Estimated by a model fitted to DFT

With ML-estimated r²SCAN+rVV10, we obtain for MnAl(001) on a Ni3S2(10-11) substrate a work per unit area to separate the interface into two free surfaces of 2.88 J/m². Calculations on Fd-3m Pd13Te3(100) on Fm-3m TbAs(100) with ML-estimated r²SCAN+rVV10 yield a work per unit area to separate the interface into two free surfaces of 2.09 J/m². With ML-estimated r²SCAN+rVV10, we obtain for Zr2Si(101) on a TiSe2(0001) substrate a work per unit area to separate the interface into two free surfaces of 1.68 J/m². With ML-estimated r²SCAN+rVV10, we obtain for WB(001) on an YSi(010) substrate a work per unit area to separate the interface into two free surfaces of 2.5 J/m².